compound  space group  case  functional  remark  result
AgNbO₃/K₀.₅Ag₀.₅Nb₀.₇₅Sb₀.₂₅O₃ heterojunction, pseudomorphic on BaTiO₃(001)  -  -  an ML model of a dielectric-dependent hybrid + spin-orbit coupling  this method failed a lab check  conduction band step from AgNbO₃ to K₀.₅Ag₀.₅Nb₀.₇₅Sb₀.₂₅O₃ 0.1 eV
In₀.₄₃₇₅Ga₀.₅₆₂₅P/GaAs₀.₈₁₂₅P₀.₁₈₇₅ heterojunction, pseudomorphic on GaAs(110)  -  -  ML-HSE06 + spin-orbit coupling  this method failed a lab check  conduction band step from In₀.₄₃₇₅Ga₀.₅₆₂₅P to GaAs₀.₈₁₂₅P₀.₁₈₇₅ -0.1 eV
C₁₀H₂₀N₄O₃  P1̄  -  ML-r²SCAN+rVV10  -  effective mass of electrons 7 m0
Ga₂Sc₄O₉  P3̄c1  Sc_Ga + Ga_Sc antisite pair, charge: 0  ML-r2SCAN  -  swap energy ΔE_swap for two nearby atoms 0.0 eV
ZnTe  -  Zn_Te + Te_Zn antisite pair, charge: 0  ML-r²SCAN+rVV10  -  swap energy ΔE_swap for two nearby atoms 6.2 eV
VWReS₆  Pbcn  -  ML-r²SCAN and r²SCAN+rVV10  -  static relative permittivity 12
LaRu₂/β-Ga₂O₃(100) stack  -  -  ML-r2SCAN  -  interface energy -3.2 J m⁻²
ScPtAg2  I4/mmm  -  ML-r2SCAN  -  intrinsic resistivity at 300 K 9 uOhm cm
R-3m PdCoO2(0001) on Ibam SiS2(110)  -  -  ML-r²SCAN+rVV10 with HSE06 band edges  this method failed a lab check  barrier height Φ_Bn 1.7 eV
a-Ga–Ge–Si–Se (9 at.% Ga, 42 at.% Ge, 16 at.% Si and 33 at.% Se)  -  -  an ML model of a learned potential  -  ρ 4.4 g cm⁻³
Y₃S₄  C2/m  -  ML-r2SCAN  -  orientation-averaged linear expansion coefficient α(300 K) 10 ppm/K
KF(100) [Fm3̄m] on Na₂Te(110) [Fm3̄m], lattice match 3  -  -  ML-r²SCAN+rVV10 with HSE06 band edges  -  valence band step from Na₂Te to KF -4.4 eV
amorphous Hf75Mg20Al5 oxynitride with 42% N  -  -  ML-r²SCAN with HSE06's shift  a learned potential made the glass; this method failed a lab check  predicted band gap energy by the Tauc method 3.5 eV
Fe₃SnPtBr₆Cl₈  Pmmm  -  ML-r²SCAN+U+rVV10 and HSE06  -  static relative permittivity 6.4
Hf₃CaTi₂Al₂  Pm  -  ML-r²SCAN, quasi-harmonic to first order  -  mean linear thermal expansion coefficient at 300 K from r2SCAN 9 ppm/K
Fr₂BaP₂O₆  R3̄m  -  ML-HSE06, on the structure from r²SCANh  -  high-frequency dielectric constant (HSE06) 2.8
Ni₂Pd₄Au₅Sb₂  R3̄m  -  ML-r2SCAN  -  predicted energy gap 0.0 eV
NaNbO₃/BiScO₃ heterojunction, pseudomorphic on BiGaO₃(001)  -  -  an ML model of a dielectric-dependent hybrid + spin-orbit coupling  this method failed a lab check  conduction band step from NaNbO₃ to BiScO₃ 1.1 eV
Ag₂HgGeS₄  P4/nmm  -  ML-r²SCAN+rVV10  -  G-modulus 15 GPa
a-TaZrOx (Ta:Zr = 80:20)  -  -  ML-r²SCAN+rVV10  a learned potential made the glass  ρ 7.2 g cm⁻³
Ba₃Ca₃U₂O₁₂  P2₁/c  -  ML-r²SCAN+U  -  G-modulus 45 GPa
SiP  I4/m  -  ML-r²SCAN+rVV10  without LO-TO splitting  highest optical phonon frequency at Γ 552 1/cm
Ni₃AuAs₈  R3̄  -  ML-r2SCAN  -  intraband plasma frequency 3.2 eV
ScCo₂CuBe₂  Cmmm  -  ML-r2SCAN  -  intrinsic resistivity at 300 K 18 uOhm cm